compound; symmetry; method; distance to the next valence band [eV]
neodymium oxyselenide (Nd2O2Se); P-3m1, #164; ML-r²SCAN; 0.00
CaRh2O4; Cmcm, #63; ML-r2SCAN+rVV10; 0.02